Rough figures, taken from calculations and perturbed at random

When a vacancy–H defect pair (V(La)–H(i)) in A-lanthanum oxide is calculated with approximate HSE06 (remark: the host may rearrange around v_La–H_i(+1); the host may rearrange around v_La–H_i(0)), the (1+/0) CTL above the VBM is 1.02 eV.
When a B–B defect pair (B(C)–B(C)) in 4H-silicon carbide is calculated with approximate HSE06, the (1+/0) CTL above the VBM is -0.35 eV.